Machine-learning estimates for known or invented materials (not calculations).

ML-HSE06 predicts that Mg vacancy in Mg3CdO4 [Cmmm] (remark: further charges may be stable) has a transition level above valence band (0/-1) of 0.49 eV.

ML-HSE06 predicts that Pd on Sn's site in Zn2SnSiN4 [Pmn21] (remark: further charges may be stable) has a transition level above valence band (0/-1) of 1.38 eV.